{"compound": "NiTi2O6", "space_group": "P42/mnm", "method": "ML-r2SCAN shifted to the HSE06 gap", "birefringence at long wavelengths": 0.137}
{"compound": "Pb2USnO8", "space_group": "P21/c", "method": "ML-r2SCAN shifted to the HSE06 gap", "birefringence at long wavelengths": 0.085}
{"compound": "RbTlCdF4", "space_group": "I4mm", "method": "ML-r2SCAN shifted to the HSE06 gap", "birefringence at long wavelengths": 0.0127}
{"compound": "MoSi35C36", "space_group": "P3m1", "method": "ML-r2SCAN shifted to the HSE06 gap", "birefringence at long wavelengths": 0.0116}
{"compound": "Ag2CaSnS4", "space_group": "P21/m", "method": "ML-r2SCAN shifted to the HSE06 gap", "birefringence at long wavelengths": 0.119}
{"compound": "BaP4H4", "space_group": "R3", "method": "ML-r2SCAN shifted to the HSE06 gap", "birefringence at long wavelengths": 0.101}
{"compound": "RbNa2F3", "space_group": "P21/m", "method": "ML-r2SCAN shifted to the HSE06 gap", "birefringence at long wavelengths": 0.0042}
{"compound": "CsAg2VO4", "space_group": "I-4", "method": "ML-r2SCAN shifted to the HSE06 gap", "birefringence at long wavelengths": 0.0194}